VRhP2 (P2_1/m) / ML-r²SCAN / largest atomic moment 1.0 μB
NbNpO4 (P21212) / ML-r²SCAN+U / largest atomic moment 3.2 μB
BiPd11RuPt4Rh (P4mm) / ML-r²SCAN / largest atomic moment 1.4 μB
VB2Mo6Rh3 (Imma) / ML-r²SCAN / largest atomic moment 0.5 μB
Fe12Si3Ni2SnW6 (P4/nbm) / ML-r²SCAN / largest atomic moment 2.7 μB
Na7CrSn8F48 (I4/mmm) / ML-r²SCAN0 / largest atomic moment 1.8 μB
LiGdTi2O6 (Pmn2_1) / ML-HSE / largest atomic moment 7 μB
La3NiRhO7 (P6_3) / ML-r²SCAN+U / largest atomic moment 1.7 μB